Estimates only: a machine-learned model predicted what each named method would give, and no value below is a calculation or measurement. Some random noise has been added.

In ML-predicted r2SCAN, the work of separation (relaxed, with the impurity staying on whichever surface gives the lower energy) associated with the Pt(001)/lithium niobate-type LiNbO3(11-20) interface with 7.3e14 atoms/cm² of Zr (remark: not checked against measurements) is 1.9 J/m².
Estimated separation energy per unit area (after relaxation, impurity kept on the side that minimizes the energy) for the Cu(111)/HfSiO4(101) (zircon structure) boundary decorated with Cl at an areal density of 11.4 nm^-2 (remark: this method failed a lab check: a work of adhesion's change between two substrates) (ML-predicted r2SCAN+rVV10): 0.7 J/m².
In the case of a single La atom replacing Si adjacent to the Li_i defect in SiGe, ordered as zinc blende (the real alloy is random), the pair binding energy (energy of the isolated neutral defects minus that of the neutral pair) from ML-predicted HSE06 is about 2.0 eV.
We report the ML-predicted HSE06 interstitial trapping energy for the defect in Ge (Fd-3m) made by adding one F atom in an interstitial position to the dopant-decorated vacancy NV (remark: all defects neutral) as about 2.0 eV.
The value we adopt for the ML-predicted r2SCAN interfacial dopant segregation energy of Bi on a host lattice site at the interface of Ge(001) with an overlayer of ScSb (remark: an idealized interface) is -1.68 eV.
The ML-predicted r2SCAN result for the segregation energy (negative when the best interface site is more stable than a site inside the semiconductor) of substitutional Se at the junction of TiOs and Si(111) (remark: an idealized interface) is about -2.56 eV.
Note on a substitutional Te atom at the Si(001) face beneath a layer of WNi4 (remark: an idealized interface): best-site segregation energy (interface minus semiconductor interior) with ML-predicted r2SCAN is -2.07 eV.
The best-site segregation energy obtained with ML-predicted r2SCAN for substitutional Be at the plane of contact between Au3Cu and Si(001) (remark: an idealized interface) is -1.7 eV.
Note on the first-neighbour pair formed by Mn at an interstitial site and the Cl-on-O substitution in rutile SnO2 (remark: all defects neutral): defect-pair binding energy with ML-predicted HSE06 is about -0.4 eV.
Within the ML-predicted r2SCAN+rVV10 approximation, the work of adhesion (energy per area to part the interface into relaxed surfaces, leaving the impurity where the energy is lower) for the Ag(001)/Pd2Si(11-21) (Fe2P structure) interface after the addition of S at an areal density of 9.4 nm^-2 (remark: this method has passed no lab check, and failed one on pairs that react) takes the value about 1.4 J/m2.
Here the neutral-state binding energy for a pair of adjacent defects in SiGe, ordered as zinc blende (the real alloy is random) comprising Sr occupying one Si site and Pt at a site normally held by Ge is given by ML-predicted HSE06 as about 1.4 eV.
The incremental binding energy (separate cluster and interstitial minus the combined complex, all neutral) obtained with ML-predicted HSE06 for the defect in Si (Fd-3m) made by adding an extra Ag atom between lattice sites to a cluster of two P substituted next to a vacancy is 4.3 eV.
